Estimated by a model fitted to DFT

When SrF₂(111) (fluorite structure) with a Cu₃Au(111) overlayer is calculated with ML-estimated r²SCAN+rVV10 (remark: this method failed a lab check: a work of adhesion's change between two substrates), the ideal work of separation is 0.48 J/m².